| compound | space group | system | method | remark | result |
|---|---|---|---|---|---|
| Hf<sub>2</sub>VC<sub>3</sub>(131) | C2/m | - | an ML model of the study of adsorption in HSE06 (starting from r2SCAN's structures) | - | HSE06-calculated nitrogen adsorption energy ΔE_N -0.18 eV |
| Zr3Cu4As2F26 | Imm2 | at 300 K | ML-r2SCAN+U | - | κ<sub>L</sub> (isotopically pure) 0.79 W/(m K) |
| glassy 40.2ZrO<sub>2</sub>–37.1HfO<sub>2</sub>–19.6SiO<sub>2</sub>–3.1La<sub>2</sub>O<sub>3</sub> (mol%) | - | - | ML-r2SCAN+rVV10 | a learned potential made the glass | elastic modulus 120 GPa |
| glassy 69ZnO–19SiO<sub>2</sub>–12WO<sub>3</sub> (mol%) | - | - | ML-r2SCAN+rVV10 | a learned potential made the glass | ΔE<sub>form</sub> -2.04 eV/atom |
| Pm-3m ZrRh<sub>3</sub>(100)/I4/mmm Ba<sub>4</sub>As<sub>2</sub>O(001) | - | - | ML-r2SCAN+rVV10 with HSE06 band edges | this method failed a lab check | n-type SBH 0.02 eV |
| C<sub>3</sub>H<sub>15</sub>Zr<sub>3</sub>N<sub>3</sub>S<sub>4</sub> | P-1 | - | ML-r2SCAN+rVV10 | - | electron band mass 6.4 m₀ |
| Cs<sub>2</sub>Sc<sub>2</sub>PaTe<sub>6</sub> | C2/m | - | ML-r2SCAN+rVV10 | - | estimated electronic band gap 0.54 eV |
| Ba<sub>2</sub>MgP<sub>2</sub> | Ibam | - | ML-r2SCAN+rVV10 | - | m<sub>h</sub>* 0.60 m₀ |
| ErMoO<sub>4</sub>F | P2<sub>1</sub>/c | Zr incorporated on the Er sublattice, in the growth regime where the defect forms most readily | ML-r2SCAN with HSE06 band edges | further charges may be stable | midgap formation energy -0.47 eV |
| Sr<sub>4</sub>SiIr<sub>12</sub>O<sub>2</sub> | Fm-3m | - | ML-r2SCAN meta-GGA | - | E<sub>f</sub> -0.57 eV/atom |
| nickel ditelluride(0001) | P-3m1 | - | ML-r2SCAN meta-GGA | - | ΔE_O* (r2SCAN) 1.88 eV |
| Tl<sub>2</sub>PdSe<sub>2</sub> | Cmc2<sub>1</sub> | - | ML-HSE06 hybrid DFT | - | estimated electronic band gap 0.15 eV |
| YGaO<sub>3</sub>/LaAl<sub>x</sub>Sc<sub>1−x</sub>O<sub>3</sub> (x = 0.5) heterostructure on a (001) SrSnO<sub>3</sub> substrate | - | - | an ML model of a dielectric-dependent hybrid+SOC | this method failed a lab check | valence band offset (first layer relative to the second layer) 0.01 eV |
| Y<sub>3</sub>Mg<sub>2</sub>VS<sub>8</sub> | R-3m | - | ML-r2SCAN meta-GGA | - | m<sub>h</sub>* 5.8 m₀ |
| amorphous P75Al13Te12 oxide | - | - | ML-r2SCAN meta-GGA | a learned potential made the glass | low-frequency dielectric constant 6.48 |
| Li<sub>3</sub>MgSiH<sub>7</sub>Ru<sub>2</sub> | P-1 | calculated at 300 K | ML-r2SCAN meta-GGA | - | κ<sub>L</sub> (isotopically pure) 3.8 W/(m K) |